Machine-learning estimates, not calculations

{"formula": "2H-MoS2", "sg": "P63/mmc", "case": "Cl on S's site next to F on S's site", "xc": "surrogate DFT-HSE06", "binding energy (positive if they attract) (Cl_S(+1) + F_S(0) → Cl_S–F_S(+1)) [eV]": 0.22}
{"formula": "CuAu-I ordered InGaAs2", "sg": "P-4m2", "case": "Cu on In's site next to interstitial F, an ordered alloy", "xc": "ML-estimated DFT-HSE06", "binding energy (positive if they attract) (Cu_In(0) + F_i(-1) → Cu_In–F_i(-1)) [eV]": 0.62}
{"formula": "rhombohedral perovskite lanthanum aluminate", "case": "defect pair of Al-site Be and La-site Ba (Be_Al–Ba_La)", "xc": "surrogate DFT-HSE06", "binding energy (positive if they attract) (Ba_La(-1) + Be_Al(+1) → Ba_La–Be_Al(0)) [eV]": 0.67}
{"formula": "polar orthorhombic hafnium oxide", "sg": "Pca21, No. 29", "case": "defect pair of Hf-site Sr and Hf-site In (Sr_Hf–In_Hf)", "xc": "ML-DFT-HSE06", "binding energy (positive if they attract) (In_Hf(-1) + Sr_Hf(0) → In_Hf–Sr_Hf(-1)) [eV]": 0.46}
{"formula": "beta-gallium oxide", "case": "defect pair of interstitial Li and Ga-site Cd (Li_i–Cd_Ga)", "xc": "ML-estimated DFT-HSE06", "binding energy (positive if they attract) (Fermi level at the conduction band's bottom) [eV]": 0.63}
{"formula": "α-quartz GeO2", "sg": "P3121", "case": "Al on Ge's site next to C on Ge's site", "xc": "ML-estimated DFT-HSE06", "binding energy (positive if they attract) (Al_Ge(+1) + C_Ge(+1) → Al_Ge–C_Ge(+2)) [eV]": 0.5}
{"formula": "hexagonal gallium nitride", "case": "defect pair of Ga-site La and Ga-site C (La_Ga–C_Ga)", "xc": "surrogate DFT-HSE06", "binding energy (positive if they attract) (C_Ga(+1) + La_Ga(+1) → C_Ga–La_Ga(+2)) [eV]": 1.03}
{"formula": "cubic diamond (carbon)", "case": "defect pair of interstitial Cr and substitutional As (Cr_i–As_C)", "xc": "ML-estimated DFT-HSE06", "binding energy (positive if they attract) (between neutral defects) [eV]": 3.1}
{"formula": "cubic calcium fluoride", "case": "defect pair of Ca-site Re and Ca-site Na (Re_Ca–Na_Ca)", "xc": "ML-predicted DFT-HSE06", "binding energy (positive if they attract) (Na_Ca(-1) + Re_Ca(-1) → Na_Ca–Re_Ca(-2)) [eV]": -0.23}
{"formula": "diamond-cubic Ge", "sg": "Fd-3m", "case": "P on Ge's site next to interstitial Co", "xc": "estimated DFT-HSE06", "binding energy (positive if they attract) (P_Ge(+1) + Co_i(+1) + 2 e⁻ → P_Ge–Co_i(0)) [eV]": -0.11}
{"formula": "zinc-blende CdTe", "sg": "F-43m", "case": "Si on Cd's site next to interstitial O", "xc": "ML-DFT-HSE06", "binding energy (positive if they attract) (Si_Cd(+2) + O_i(0) → Si_Cd–O_i(+2)) [eV]": 0.35}
{"formula": "zinc-blende gallium antimonide", "sg": "F-43m, No. 216", "case": "defect pair of interstitial H and Ga-site Lu (H_i–Lu_Ga)", "xc": "ML-estimated DFT-HSE06", "binding energy (positive if they attract) (Fermi level at mid-gap) [eV]": 0.25}
{"formula": "wurtzite aluminum nitride", "case": "defect pair of Al-site Mo and Al-site Mg (Mo_Al–Mg_Al)", "xc": "ML-DFT-HSE06", "binding energy (positive if they attract) (between neutral defects) [eV]": 3.31}
{"formula": "bixbyite indium oxide", "sg": "Ia-3, No. 206", "case": "defect pair of interstitial Li and In-site Ni (Li_i–Ni_In)", "xc": "surrogate DFT-HSE06", "binding energy (positive if they attract) (Fermi level at the conduction band's bottom) [eV]": 0.71}
{"formula": "4H-silicon carbide", "sg": "P63mc, No. 186", "case": "defect pair of interstitial F and C-site Sn (F_i–Sn_C)", "xc": "ML-predicted DFT-HSE06", "binding energy (positive if they attract) (Sn_C(0) + F_i(-1) → Sn_C–F_i(-1)) [eV]": 0.51}
{"formula": "wurtzite zinc oxide", "sg": "P63mc, No. 186", "case": "defect pair of a Zn monovacancy and Zn-site C (V_Zn–C_Zn)", "xc": "estimated DFT-HSE06", "binding energy (positive if they attract) (between neutral defects) [eV]": 5.43}
{"formula": "monoclinic zirconia", "sg": "P21/c, No. 14", "case": "defect pair of Zr-site Ti and Zr-site Fe (Ti_Zr–Fe_Zr)", "xc": "surrogate DFT-HSE06", "binding energy (positive if they attract) (between neutral defects) [eV]": 0.15}
{"formula": "anatase (titanium dioxide)", "case": "defect pair of interstitial Cu and Ti-site La (Cu_i–La_Ti)", "xc": "surrogate DFT-HSE06", "binding energy (positive if they attract) (La_Ti(+1) + Cu_i(+2) → La_Ti–Cu_i(+3)) [eV]": -0.06}
{"formula": "HZO", "sg": "Pc, No. 7", "case": "defect pair of interstitial Na and O-site Ga (Na_i–Ga_O), an ordered alloy", "xc": "ML-DFT-HSE06", "binding energy (positive if they attract) (between neutral defects) [eV]": 2.73}
{"formula": "alpha-quartz SiO2", "sg": "P3221", "case": "Cu on Si's site next to F on O's site", "xc": "estimated DFT-HSE06", "binding energy (positive if they attract) (Fermi level at the valence band's top) [eV]": 1.41}
{"formula": "beta-silicon nitride", "case": "defect pair of Si-site C and Si-site Be (C_Si–Be_Si)", "xc": "surrogate DFT-HSE06", "binding energy (positive if they attract) (between neutral defects) [eV]": 1.43}
{"formula": "zinc-blende GaAs", "sg": "F-43m", "case": "B on Ga's site next to interstitial Co", "xc": "ML-estimated DFT-HSE06", "binding energy (positive if they attract) (B_Ga(0) + Co_i(+1) → B_Ga–Co_i(+1)) [eV]": 0.07}
{"formula": "hexagonal lanthanum oxide", "sg": "P-3m1, No. 164", "case": "defect pair of interstitial Co and O-site F (Co_i–F_O)", "xc": "ML-estimated DFT-HSE06", "binding energy (positive if they attract) (F_O(+1) + Co_i(+2) → F_O–Co_i(+3)) [eV]": -0.28}
{"formula": "alpha-Al2O3", "sg": "R-3c", "case": "Fe on Al's site next to interstitial N", "xc": "ML-DFT-HSE06", "binding energy (positive if they attract) (Fe_Al(+1) + N_i(+2) → Fe_Al–N_i(+3)) [eV]": -0.43}
{"formula": "zinc-blende SiGe", "case": "defect pair of a Si self-interstitial and Ge-site Bi (Si_i–Bi_Ge), an ordered alloy", "xc": "ML-DFT-HSE06", "binding energy (positive if they attract) (Bi_Ge(+1) + Si_i(+2) → Bi_Ge–Si_i(+3)) [eV]": -0.56}
{"formula": "cubic zinc selenide", "case": "defect pair of a Se monovacancy and Zn-site Ni (V_Se–Ni_Zn)", "xc": "ML-estimated DFT-HSE06", "binding energy (positive if they attract) (between neutral defects) [eV]": 0.89}
{"formula": "ZrSiO4", "sg": "I41/amd", "case": "Al on Zr's site next to Se on O's site", "xc": "estimated DFT-HSE06", "binding energy (positive if they attract) (Al_Zr(+1) + Se_O(+3) → Al_Zr–Se_O(+4)) [eV]": 2.44}
{"formula": "zinc-blende indium phosphide", "sg": "F-43m, No. 216", "case": "defect pair of In-site Mg and P-site F (Mg_In–F_P)", "xc": "ML-estimated DFT-HSE06", "binding energy (positive if they attract) (F_P(+1) + Mg_In(-1) → F_P–Mg_In(0)) [eV]": 0.9}
{"formula": "diamond cubic silicon", "case": "defect pair of interstitial Mn and substitutional C (Mn_i–C_Si)", "xc": "ML-DFT-HSE06", "binding energy (positive if they attract) (C_Si(0) + Mn_i(0) → C_Si–Mn_i(0)) [eV]": 0.19}
{"formula": "2H-tungsten disulfide", "case": "defect pair of W-site Sc and W-site Al (Sc_W–Al_W)", "xc": "estimated DFT-HSE06", "binding energy (positive if they attract) (between neutral defects) [eV]": 0.06}